At the ML-r2SCAN+rVV10 level, NiGeSF12 [P2/c] shows a vibrational Helmholtz energy A_vib at 298 K of 36 meV atom⁻¹.
According to ML-r²SCAN, ErZr3Ge2 [P63/mmc] has a reflectance at the dip minimum of 43.0 %.
According to ML-r²SCAN, Pd4BiS [Cmc21] has a N(EF) of 0.419 per eV per atom.
At the ML-r2SCAN+rVV10 level, Ir(001)/HfC(110) (remark: this method failed a lab check) shows a work of adhesion (capped at twice the metal surface energy) of 5.4 J/m2.
At the ML-r²SCAN level, AlB3Mo12P8 [Fmmm] shows a Fermi-level density of states of 0.411 per eV per atom.
According to ML-r²SCAN, Os2FeGe [Fm-3m] has a solar energy absorption of an opaque layer of 46.5 %.
According to ML-r²SCAN, CaCuY11 [C2/m] has a 550 nm reflectance of 54.7 %.
At the ML-r²SCAN level, LiAg2AlF6 [Fm-3m] shows a phonon cutoff frequency of 665 cm-1.
According to ML-HSE, ZrTiSb2Pt2 [Pmm2] has an estimated band gap with SOC of 0.80 eV.
According to ML-r²SCAN, NbNi4 [Fm-3m] has an RMS Fermi velocity of 2.58 ×10⁵ m/s.
According to ML-r²SCAN, CaGa2Ge [Pnma] has an imaginary part of the dielectric constant due to interband transitions at 2 eV of 29.4.
At the ML-r²SCAN level, In4Mo3Ir [P4/mmm] shows an imaginary part of the dielectric constant due to interband transitions at 1.25 eV of 30.4.
At the ML-r²SCAN level, In14Ga4Cu7Ir3 [P-42m] shows an imaginary permittivity ε″ at 633 nm of 25.4.
At the ML-r2SCAN+rVV10 shifted to the HSE06 gap level, Ca2PoO [Fdd2] shows a threshold energy for direct absorption of 10 per micrometer of 2.99 eV.
At the ML-r²SCAN level, LaScRhGe2 [I-4m2] shows a calculated density of 6.96 g cm⁻³.
According to ML-r²SCAN, La2Hf18Fe3Te4 [I4mm] has a 550 nm reflectance of 49.9 %.
According to ML-r²SCAN, NbCo5Al4 [P4/mmm] has a 650 nm reflectance of 50.9 %.
At the ML-r²SCAN level, BiCuO2 [C2/m] shows an Eb (electron polaron) of 58 meV.
At the ML-r2SCAN+U level, Ba3NbCr9FeO19 [C2/c] shows a largest sphere-integrated spin magnetisation of 3.15 Bohr magnetons.
According to ML-r2SCAN+rVV10 with HSE06 band edges, trigonal MgI2(0001) on an orthorhombic CaBr2(100) substrate, fit 3 has a CBO (MgI2 relative to CaBr2) of -0.03 eV.
At the ML-r²SCAN level, GdV7O19 [P-6c2] shows a highest magnetic moment on any atom of 6.8 Bohr magnetons.
According to ML-r²SCAN, YZrSbO6 [P-31c] (calculated at 300 K) has a κL of 8.1 W/mK.
According to ML-r²SCAN, Nb4Fe3Cr [Amm2] has a lowest free-carrier plasma energy of 2.65 eV.
According to ML-r²SCAN, Mn6Al3Fe2Pd6 [C2] has a second-order elastic constant C33 of 201 GPa.
According to ML-r²SCAN, half-Heusler LiMgAs (calculated at 300 K) has a Cv-weighted anharmonic phonon linewidth as % of frequency of 1.31.
According to ML-r²SCAN, ZnRh2Si2 [P4/mbm] has a 450 nm reflectance of 45.4 %.
At the ML-r²SCAN level, TaRhIrPt [Pmmm] shows a maximum plasma frequency of 5.05 eV.
According to ML-r2SCAN+rVV10, CrSeBr [Pmmn] (calculated at 300 K) has a median τ of heat-carrying phonons of 15.5 ps.
At the ML-r²SCAN level, Ta5Cr2In2CoPd12 [P4/mmm] shows an abs. cross section per particle volume (small sphere in water, 700–1350 nm) of 4.38 μm²/μm³.
At the ML-HSE level, KGe4SbO7 [P63mc] shows a reflectance in the transparent region below the gap of 0.102.
According to ML-r²SCAN, CsRb2IrH6 [Fm-3m] has a minimum lattice thermal conductivity of 0.465 W/mK.
According to ML-r²SCAN, NbAl2Zn2Pd18Ru [Amm2] has an abs. cross section per particle volume (small sphere in water, 400–700 nm) of 13.3 μm²/μm³.